1. 4H-SiC/amorphous Be0.9Ta0.1O1.15 interface: ML-r2SCAN with hybrid band edges (remark: a learned potential made the glass; this method failed a lab check) conduction-edge offset (insulator minus the semiconductor) 1.48 eV
2. GaAs/amorphous SmO0.91N0.39 interface: ML-r2SCAN with hybrid band edges (remark: a learned potential made the glass; this method failed a lab check; 4f levels left out) conduction-edge offset (insulator minus the semiconductor) 0.97 eV
3. amorphous La0.8Zr0.2O1.16N0.29 on Ge: ML-r2SCAN with hybrid band edges (remark: a learned potential made the glass; this method failed a lab check) conduction-edge offset (insulator minus the semiconductor) 2.01 eV
4. amorphous Ga2Ti2O7 on Ge: ML-r2SCAN with hybrid band edges (remark: a learned potential made the glass; this method failed a lab check) conduction-edge offset (insulator minus the semiconductor) 1.39 eV
5. amorphous Sc2Sn2O7 on monolayer WSe2: ML-r2SCAN with hybrid band edges (remark: a learned potential made the glass; this method failed a lab check) conduction-edge offset (insulator minus the semiconductor) -0.31 eV
6. amorphous Be0.7Ta0.3O1.45 on GaN: ML-r2SCAN with hybrid band edges (remark: a learned potential made the glass; this method failed a lab check) conduction-edge offset (insulator minus the semiconductor) 1.92 eV
7. Ge/amorphous Ta0.7Hf0.3O2.35 interface: ML-r2SCAN with hybrid band edges (remark: a learned potential made the glass; this method failed a lab check) conduction-edge offset (insulator minus the semiconductor) 1.87 eV
8. 4H-SiC/amorphous HfO1.22N0.52 interface: ML-r2SCAN with hybrid band edges (remark: a learned potential made the glass; this method failed a lab check) conduction-edge offset (insulator minus the semiconductor) 0.16 eV